Machine-learning estimates for materials that may not exist

[ML-r2SCAN meta-GGA] cubic RuCoMgSi [#216]: longitudinal elastic wave velocity (vl) = 6.69 km/s
[ML-r2SCAN+rVV10] Cs4H2ClF [Imma]: energy offset between the first and second valence bands = 0.038 eV